Approximate values: calculated results with some random noise added.

Approximate r2SCAN (0/-1) thermodynamic transition level above the valence band edge for C on Al's site next to Mg on Al's site in alpha-Al2O3 (R-3c): 3.82 eV.
Our approximate HSE06 estimate of the metastable (-2/-3) thermodynamic transition level above the valence band edge for a complex of a B atom occupying a Si lattice site and a Ge atom occupying a Si lattice site in β-silicon nitride (#176) (remark: some electrons of B_Si–Ge_Si(-3) may be the host's own) is 4.90 eV.
Checked the approximate HSE06 interfacial segregation energy relative to bulk GaN for Cd_Ga or Cd_In at the In<sub>0.25</sub>Ga<sub>0.75</sub>N/GaN(0001) interface (2D concentration of 2.85×10¹⁴ atoms per cm²) (remark: a nearly equal site gives another shift) and got -0.23 eV.
Within the approximate HSE06 approximation, the VBO (Si<sub>0.5</sub>Ge<sub>0.5</sub> relative to Si) for the Si<sub>0.5</sub>Ge<sub>0.5</sub>/Si(001) interface (remark: the alloy is an ordered stand-in) takes the value about 0.3 eV.
